Properties predicted by machine learning for known or invented materials.

ML-r2SCAN predicts that orthorhombic Sr$_2$Ir$_5$B$_4$ (Fmmm, No. 69) has a K$_0$ of 196 GPa.

ML-HSE06 predicts that Ag2ZnSnS4 (I-42m) has an electronic contribution to the dielectric constant of 6.05.

ML-r2SCAN gives cubic Mn$_2$NiIn (F-43m, No. 216) a K$_0$ of 108 GPa.

ML-r2SCAN+rVV10 predicts that tetragonal TiIr$_2$SnSb$_2$ (P-4m2, No. 115) has an E$_{form}$ of -0.58 eV per atom.

ML-r2SCAN+rVV10 predicts that the (001) surface of Li3In17Se27 (P1) has a surface energy per unit area of 0.45 J m-2.

ML-r2SCAN+rVV10 predicts that non-crystalline Si$_{0.53}$B$_{0.42}$Zr$_{0.05}$O$_{1.79}$ (remark: a learned potential made the glass) has a Young's modulus of 44.8 GPa.

ML-r2SCAN gives tetragonal Fe$_{21}$Co$_{28}$Ni$_4$Pt$_3$ (I4, No. 79) a predicted band gap of 0.00 eV.

ML-HSE06 predicts that the (001) monoclinic K$_2$IF$_7$ surface (C2/c, No. 15) (from the bulk band edges) has an E$_{vac}$ − E$_{VBM}$ of 8.33 eV.

an ML model of a dielectric-dependent hybrid+SOC gives the interface of K$_{0.5}$Ag$_{0.5}$TaO$_3$ with LaGaO$_3$ on a (001) SrTiO$_3$ substrate (remark: this method failed a lab check) a conduction-band offset (second layer minus the first layer) of 1.90 eV.

ML-r2SCAN+rVV10 predicts that tetragonal Rb$_2$ZnTe$_2$ (P4$_2$/mcm, No. 132) has a hole effective mass of 1.55 m0.

ML-r2SCAN predicts that the (11-1) monoclinic Mg$_3$Si$_2$ surface (P2$_1$/m, No. 11) has a work function Φ of 3.77 eV.

ML-r2SCAN predicts that orthorhombic Zn$_2$OS (Pmmn, No. 59) has an average lattice thermal conductivity κ$_L$ at room temperature without isotope scattering (Boltzmann transport equation, r2SCAN) of 5.2 W m⁻¹ K⁻¹.

ML-r2SCAN gives rhombohedral Al$_4$BiSb$_3$ (R3m, No. 160) (remark: without LO-TO splitting) a top zone-centre optical mode of 344 cm^-1.

ML-r2SCAN with HSE06 band edges predicts that substitutional lanthanum on the calcium site (La$_\text{Ca}$) in monoclinic CaAlSiO$_4$F (C2/c, No. 15) (in the growth that favours it most) (remark: further charges may be stable) has an E$_{form}$ (E$_F$ at midgap) of -0.21 eV.

ML-HSE06 gives substitutional chlorine on the tellurium site (Cl$_\text{Te}$) in orthorhombic CsPuTeO$_6$ (Imma, No. 74) (remark: further charges may be stable) a (+1/0) thermodynamic transition level above the valence band edge of 1.08 eV.

an ML model of a learned potential predicts that amorphous Si82Sc15Fe3 oxide has a ρ of 2.36 g/cm^3.

ML-r2SCAN+rVV10 with HSE06 band edges predicts that monolayer ZrSe2 on V(110) (remark: this method failed a lab check) has a Φ$_{Bn}$ of 0.38 eV.

ML-r2SCAN+U+rVV10 gives cubic Cs$_2$CaNiCl$_6$ (Fm-3m, No. 225) a conduction-band effective mass of 7.3 m0.

ML-r2SCAN+rVV10 predicts that GaTlS3 (Cmc21) has an elastic shear modulus of 13.1 GPa.

ML-r2SCAN with HSE06's shift predicts that amorphous Se93Mg7 oxynitride with 51% N (remark: a learned potential made the glass; this method failed a lab check) has a predicted Tauc gap energy E$_T$ of 3.01 eV.

ML-r2SCAN predicts that hexagonal PdCr$_5$ (P6$_3$/m, No. 176) has an elastic shear modulus of 75 GPa.

ML-r2SCAN+U gives rhombohedral NiPtCr$_2$O$_6$ (R3, No. 146) a predicted band gap of 2.09 eV.

ML-r2SCAN gives monoclinic La$_3$In$_{10}$Ga$_6$Ge$_6$C$_9$ (C2, No. 5) an E$_{form}$ of -0.18 eV per atom.

ML-r2SCAN with HSE06 band edges gives a RuSb/InAlAs$_2$ (001) Schottky contact (remark: this method failed a lab check) a Φ$_{Bn}$ of 0.64 eV.

an ML model of a dielectric-dependent hybrid+SOC predicts that the interface of β-Al$_{0.75}$In$_{0.25}$GaO$_3$ with β-Al$_{0.5}$Ga$_{1.5}$O$_3$ on a (010) β-Al$_{0.25}$Ga$_{1.75}$O$_3$ substrate (remark: this method failed a lab check) has a valence-band offset (first layer minus the second layer) of -0.04 eV.

ML-r2SCAN predicts that triclinic Ca$_4$NpAl$_2$Sb$_4$O$_{18}$ (P-1, No. 2) (remark: without LO-TO splitting) has a top zone-centre optical mode of 783 cm^-1.

ML-r2SCAN predicts that cubic AgPtPdSn (F-43m, No. 216) has a predicted band gap of 0.00 eV.

ML-r2SCAN with HSE06 band edges predicts that Tb on Cu's site in Cu3VSe4 (P-43m) (remark: further charges may be stable; 4f levels left out) has a (0/-1) thermodynamic transition level above the valence band edge of 1.31 eV.

ML-r2SCAN+rVV10 predicts that non-crystalline Hf$_{0.57}$Si$_{0.28}$Zr$_{0.15}$O$_2$ (remark: a learned potential made the glass) has an energy of formation of -3.48 eV per atom.

ML-r2SCAN gives Au3Be on amorphous HfO2 (remark: a learned potential made the glass) a work per unit area to separate the interface without relaxation of 1.92 J m-2.

ML-r2SCAN+rVV10 with HSE06 band edges predicts that the cubic HfO$_2$ (110)/monoclinic Ba$_3$As$_{14}$ (010) interface has a valence-band offset (film minus the substrate) of -2.58 eV.

ML-HSE06 gives rhombohedral RbIn$_3$Ta$_3$WO$_{12}$ (R-3m, No. 166) a predicted band gap of 0.00 eV.